Crystal & Functional & Electron barrier [eV] \\
\hline
Co(0001) coating on HfO$_{2}$(210) (polar orthorhombic hafnia structure) & ML-r²SCAN+rVV10 with HSE06 band edges & 2.66 \\
Zn(0001) coating on Li$_{3}$PO$_{4}$(010) (lithiophosphate structure) & ML-r²SCAN+rVV10 with HSE06 band edges & 4.28 \\
Ni(111) coating on SiC(11−20) (4H structure) & ML-r²SCAN+rVV10 with HSE06 band edges & 1.60 \\
Ir(111) coating on Si$_{2}$N$_{2}$O(110) (sinoite structure) & ML-r²SCAN+rVV10 with HSE06 band edges & 4.56 \\
Os(0001) on Li2O(110) (antifluorite structure) & ML-r²SCAN+rVV10 with HSE06 band edges & 3.74 \\
Re(0001) coating on HfO$_{2}$(100) (polar orthorhombic hafnia structure) & ML-r²SCAN+rVV10 with HSE06 band edges & 2.09 \\
W(110) on ZrO2(−111) (baddeleyite structure) & ML-r²SCAN+rVV10 with HSE06 band edges & 1.48 \\
Pd(111) coating on TiO$_{2}$(001) (anatase structure) & ML-r²SCAN+rVV10 with HSE06 band edges & 0.67 \\
Cd(0001) coating on HfO$_{2}$(−111) (baddeleyite structure) & ML-r²SCAN+rVV10 with HSE06 band edges & 1.50 \\
CoAl(110) coating on SrF$_{2}$(111) (fluorite structure) & ML-r²SCAN+rVV10 with HSE06 band edges & 3.18 \\
Pb(001) coating on Bi$_{2}$O$_{3}$(010) (bismite structure) & ML-r²SCAN+rVV10 with HSE06 band edges & 1.12 \\
Sn(100) coating on WO$_{3}$(010) (monoclinic tungsten trioxide structure) & ML-r²SCAN+rVV10 with HSE06 band edges & 0.01 \\
Sb(0001) coating on Ti-terminated CaTiO$_{3}$(010) (orthorhombic perovskite structure) & ML-r²SCAN+rVV10 with HSE06 band edges & 1.04 \\
NiAl(110) on CaF2(111) (fluorite structure) & ML-r²SCAN+rVV10 with HSE06 band edges & 3.37 \\
Sb(0001) coating on Mg-terminated KMgF$_{3}$(001) (cubic perovskite structure) & ML-r²SCAN+rVV10 with HSE06 band edges & 5.26 \\
Au(001) coating on YVO$_{4}$(110) (zircon structure) & ML-r²SCAN+rVV10 with HSE06 band edges & 0.61 \\